Estimated by a model fitted to DFT

P63/m Nb3S4(10-10) on Pm-3m ScAl3(110)
functional: ML-estimated r2SCAN+rVV10
ideal work of separation: 1.62 J m-2

P63/mmc ScTe(10-10) on I41md NbP(101)
functional: ML-estimated r2SCAN+rVV10
ideal work of separation: 1.05 J m-2

film of hexagonal V2AlC(0001) on hexagonal K3Sb(0001)
functional: ML-estimated r2SCAN+rVV10
remark: this method failed a lab check: work of separation
ideal work of separation: 0.82 J m-2

film of trigonal Ta2C(0001) on cubic YPt2(110)
functional: ML-estimated r2SCAN+rVV10
ideal work of separation: 4.45 J m-2

film of cubic Co(111) on monoclinic V2O5(001)
functional: ML-estimated r2SCAN+rVV10
remark: this method failed a lab check: work of separation
ideal work of separation: 1.73 J m-2

Fm-3m TiN(100) on P63/mmc TaS2(0001)
functional: ML-estimated r2SCAN+rVV10
ideal work of separation: 1.68 J m-2

Fddd Ag2SO4(111) on C2/m Y2Si2O7(110)
functional: ML-estimated r2SCAN+rVV10
ideal work of separation: 1.06 J m-2

film of cubic BaNbO3(111) on hexagonal YB2(10-11)
functional: ML-estimated r2SCAN+rVV10
ideal work of separation: 3.21 J m-2